Estimated by a model fitted to DFT

tetragonal Ta2B(101)/hexagonal MoN(10-10) interface | estimated r2SCAN+rVV10 | ideal work of separation (W_sep) 4.6 J/m2
orthorhombic WP2(010)/cubic PbSe(100) interface | estimated r2SCAN+rVV10 (remark: this method failed a lab check: work of separation) | ideal work of separation (W_sep) 0.5 J/m2
orthorhombic Pt2Ge3(100)/cubic YMg(111) interface | estimated r2SCAN+rVV10 | ideal work of separation (W_sep) 3.5 J/m2
NiAl(110) on RuO2(110) (rutile structure) | estimated r2SCAN+rVV10 (remark: this method has passed no lab check, and failed one on pairs that react) | separation work 2.8 J/m2
Im-3m Mo(110) on C2/m SrBi2O4(100) | estimated r2SCAN+rVV10 (remark: this method failed a lab check: work of separation) | ideal work of separation (W_sep) 1.2 J/m2
Pmmn Cu3Sn(021) on P6/mmm NdGa2(0001) | estimated r2SCAN+rVV10 | ideal work of separation (W_sep) 2.4 J/m2
cubic YNi2(111)/cubic YPt3(111) interface | estimated r2SCAN+rVV10 | ideal work of separation (W_sep) 3.4 J/m2
cubic FeCo(110)/cubic BeS(110) interface | estimated r2SCAN+rVV10 (remark: this method failed a lab check: work of separation) | ideal work of separation (W_sep) 1.5 J/m2
tetragonal TiAl(001)/cubic BaSnO3(110) interface | estimated r2SCAN+rVV10 (remark: this method failed a lab check: work of separation) | ideal work of separation (W_sep) 4 J/m2
tetragonal Cu2ZnSnS4(001)/rhombohedral NaLuS2(10-14) interface | estimated r2SCAN+rVV10 | ideal work of separation (W_sep) 1 J/m2
monoclinic TiO(20-1)/cubic Nb(100) interface | estimated r2SCAN+rVV10 | ideal work of separation (W_sep) 2.9 J/m2
orthorhombic CrB4(101)/hexagonal BaAgP(10-10) interface | estimated r2SCAN+rVV10 (remark: this method failed a lab check: work of separation) | ideal work of separation (W_sep) 1 J/m2
Ir(001) deposited on zircon-type ZrSiO4(101) | estimated r2SCAN+rVV10 (remark: this method failed a lab check: a work of adhesion's change between two substrates) | separation work 1.6 J/m2
cubic YPt3(110)/cubic YB6(111) interface | estimated r2SCAN+rVV10 | ideal work of separation (W_sep) 3.3 J/m2
trigonal Ti2O(10-10)/tetragonal PrOI(001) interface | estimated r2SCAN+rVV10 (remark: this method failed a lab check: work of separation) | ideal work of separation (W_sep) 0.8 J/m2
cubic MgO(100)/orthorhombic Ca2GeO4(100) interface | estimated r2SCAN+rVV10 | ideal work of separation (W_sep) 0.6 J/m2
tetragonal TiAlN2(110) [rock salt (100)]/cubic Au(110) interface | estimated r2SCAN+rVV10 | ideal work of separation (W_sep) 1.7 J/m2
cubic HgPo(100)/cubic YPt2(100) interface | estimated r2SCAN+rVV10 | ideal work of separation (W_sep) 2.2 J/m2
cubic Pd(100)/cubic Ir(111) interface | estimated r2SCAN+rVV10 | ideal work of separation (W_sep) 4.3 J/m2
cubic Co(100)/TiSi2(111) (Fddd) interface | estimated r2SCAN+rVV10 | ideal work of separation (W_sep) 3.9 J/m2
tetragonal Ba3SiO5(001)/monoclinic TaON(100) interface | estimated r2SCAN+rVV10 | ideal work of separation (W_sep) 1.6 J/m2
cubic ScPt3(100)/tetragonal Cu2S(101) interface | estimated r2SCAN+rVV10 (remark: this method failed a lab check: work of separation) | ideal work of separation (W_sep) 2.3 J/m2
cubic TbZn(110)/cubic InP(110) interface | estimated r2SCAN+rVV10 (remark: this method failed a lab check: work of separation) | ideal work of separation (W_sep) 1.9 J/m2
trigonal Zr5Te6(11-20)/tetragonal YB4(100) interface | estimated r2SCAN+rVV10 | ideal work of separation (W_sep) 1.9 J/m2
rhombohedral IrF3(0001)/rhombohedral NiBr2(0001) interface | estimated r2SCAN+rVV10 | ideal work of separation (W_sep) 0.3 J/m2
P-6m2 MoC(10-10) on Pm-3m RuAl(111) | estimated r2SCAN+rVV10 | ideal work of separation (W_sep) 4.8 J/m2
Cmcm TaB(001) on Imma Zn2SnO4(100) [spinel (110)] | estimated r2SCAN+rVV10 (remark: this method failed a lab check: work of separation) | ideal work of separation (W_sep) 3.1 J/m2
cubic V3Sb(110)/tetragonal AlInAs2(112) [zincblende (110)] interface | estimated r2SCAN+rVV10 (remark: this method failed a lab check: work of separation) | ideal work of separation (W_sep) 3.4 J/m2
I4/mmm TaNi2(112) on Pnnm NiSb2(010) | estimated r2SCAN+rVV10 | ideal work of separation (W_sep) 3 J/m2
P21/c LaTaO4(100) on P31c Si3N4(10-10) | estimated r2SCAN+rVV10 | ideal work of separation (W_sep) 2.3 J/m2
cubic LiH(100)/tetragonal AlInAs2(001) [zincblende (100)] interface | estimated r2SCAN+rVV10 | ideal work of separation (W_sep) 0.5 J/m2
cubic TbAs(100)/cubic TmN(100) interface | estimated r2SCAN+rVV10 (remark: this method failed a lab check: work of separation) | ideal work of separation (W_sep) 1 J/m2